Machine-learning estimates, not calculations

Within surrogate r2SCAN+rVV10, the orthorhombic Nb5B6(010)/zircon-type HfSiO4(101) interface (remark: this method failed a lab check: work of separation) is found to have a work of separation of 2.27 J m-2. Within surrogate r2SCAN+rVV10, the cubic Cu3NbS4(110)/monoclinic Ga2Se3(010) interface is found to have a work of separation of 0.75 J m-2. the orthorhombic ScGe(010)/orthorhombic Sb2S3(101) interface was studied in surrogate r2SCAN+rVV10 (remark: this method failed a lab check: work of separation), where its work of separation equals 1.42 J m-2. Within surrogate r2SCAN+rVV10, the orthorhombic IrGe(101)/tetragonal MoO2(001) interface is found to have a work of separation of 1.5 J m-2. the cubic PrB6(111)/rhombohedral Sb(0001) interface was studied in surrogate r2SCAN+rVV10, where its work of separation equals 0.53 J m-2. Within surrogate r2SCAN+rVV10, the trigonal Ni2In3(10-10)/rock-salt KF(100) interface (remark: this method failed a lab check: work of separation) is found to have a work of separation of 0.33 J m-2. Within surrogate r2SCAN+rVV10, the orthorhombic Pd3Te2(110)/cubic HfRu(111) interface is found to have a work of separation of 3.54 J m-2. Fm-3m PaAs(100) on Ccce AuSn4(010) was studied in surrogate r2SCAN+rVV10, where its work of separation equals 1.37 J m-2. the fcc Rh(111)/rhombohedral MgPdF6(01-12) interface was studied in surrogate r2SCAN+rVV10 (remark: this method failed a lab check: work of separation), where its work of separation equals 2.23 J m-2. the rock-salt NiO(100)/cubic Mg3NF3(100) interface was studied in surrogate r2SCAN+rVV10, where its work of separation equals 2.27 J m-2. Fm-3m KBr(100) on P-31m SrSb2O6(10-12) was studied in surrogate r2SCAN+rVV10, where its work of separation equals 0.41 J m-2. Within surrogate r2SCAN+rVV10, the rock-salt ThSe(100)/orthorhombic SrCaGe(001) interface (remark: this method failed a lab check: work of separation) is found to have a work of separation of 0.7 J m-2. the rock-salt GdSb(100)/CaFe2O4-type SrY2O4(001) interface was studied in surrogate r2SCAN+rVV10 (remark: this method failed a lab check: work of separation), where its work of separation equals 1.14 J m-2. P4/mmm MnPt(101) on P21 Te2O5(10-1) was studied in surrogate r2SCAN+rVV10 (remark: this method failed a lab check: work of separation), where its work of separation equals 2.25 J m-2. Within surrogate r2SCAN+rVV10, the tetragonal TiAl(110)/CaCu5-type YCo5(0001) interface is found to have a work of separation of 4.08 J m-2. Within surrogate r2SCAN+rVV10, the cubic YPo(100)/cubic MgSe2(110) interface (remark: this method failed a lab check: work of separation) is found to have a work of separation of 2.04 J m-2. Within surrogate r2SCAN+rVV10, the cubic K2PtCl6(110)/cubic CuCl(110) interface is found to have a work of separation of 0.24 J m-2. the orthorhombic CaAg(001)/tetragonal Cu2HgSiTe4(001) interface was studied in surrogate r2SCAN+rVV10 (remark: this method failed a lab check: work of separation), where its work of separation equals 1.46 J m-2. Within surrogate r2SCAN+rVV10, Os(0001) bonded to NaF(110) (remark: this method failed a lab check: a work of adhesion's change between two substrates) is found to have a work of separation of 0.6 J m-2. Within surrogate r2SCAN+rVV10, the fcc Rh(110)/B2 ErMg(100) interface is found to have a work of separation of 4.87 J m-2. Within surrogate r2SCAN+rVV10, Im-3m Mo(111) on Pm-3m SrHg(100) is found to have a work of separation of 2.57 J m-2. Within surrogate r2SCAN+rVV10, the tetragonal Ta2Se(001)/cubic K2PtCl6(111) interface (remark: this method failed a lab check: work of separation) is found to have a work of separation of 0.36 J m-2. Within surrogate r2SCAN+rVV10, P6/mmm LaGa2(10-12) on R-3m KLaO2(10-14) (remark: this method failed a lab check: work of separation) is found to have a work of separation of 0.88 J m-2. Within surrogate r2SCAN+rVV10, P63/m Nb3Te4(10-10) on F-43m ZnTe(110) (remark: this method failed a lab check: work of separation) is found to have a work of separation of 0.66 J m-2. Within surrogate r2SCAN+rVV10, the hexagonal TiB2(0001)/orthorhombic Ir2Si(010) interface is found to have a work of separation of 6.14 J m-2. the tetragonal Sn(101)/orthorhombic BaAu2P4(011) interface was studied in surrogate r2SCAN+rVV10 (remark: this method failed a lab check: work of separation), where its work of separation equals 1.01 J m-2. the cubic Ir3Ge7(100)/stannite Cu2CdSnTe4(001) interface was studied in surrogate r2SCAN+rVV10 (remark: this method failed a lab check: work of separation), where its work of separation equals 1.11 J m-2. P4mm PbTiO3(100) on P63/mmc MoS2(0001) was studied in surrogate r2SCAN+rVV10, where its work of separation equals 0.64 J m-2. the tetragonal FePt(101)/tetragonal Ba2ZnN2(110) interface was studied in surrogate r2SCAN+rVV10 (remark: this method failed a lab check: work of separation), where its work of separation equals 1.84 J m-2. Within surrogate r2SCAN+rVV10, Fm-3m Ag(111) on P63/mmc Ru(10-10) is found to have a work of separation of 2.98 J m-2. Within surrogate r2SCAN+rVV10, the stannite Cu2CdGeTe4(110)/cubic BaF2(110) interface is found to have a work of separation of 0.44 J m-2. R-3m LiPb(11-20) on P-31c Ti6O(0001) was studied in surrogate r2SCAN+rVV10, where its work of separation equals 2.25 J m-2.